Estimates, from a fitted model

For each compound: ML-estimated thermal conductivity [W m⁻¹ K⁻¹]; ML-estimated incompressibility [GPa]; ML-estimated melting temperature [kelvins]
Cd0.27Be0.73Te is 6.4 57 1400
FeBiSe3 is 1.4 35.6 1000
KNdPtO3 is 3.2 95 1700
MnBS3 is 3.4 52 1100
Ce5In2Sb6 is 1.2 63 1600
La0.2Ca0.8Br6 is 0.56 10.0 470
Ca3.65Tm0.35Bi3 is 0.8 41.6 1600
RbGaTe2 is 1.2 17.7 1000
Cd0.7Zn0.3Te is 2.6 43.6 1300
Ag2SnF6 is 1.3 41.0 740
Mo0.92Cr0.08N0.86 is 18 345 2000
Cd2Ge [No. 225] is 18 59 720
K6HoAgCo3S8 is 1.0 29.8 1100
In2GeSe is 2.7 51 830
Ta2PtS6 is 15 54 1600
Zn2.16Cd1.84S4 is 5.7 68 1600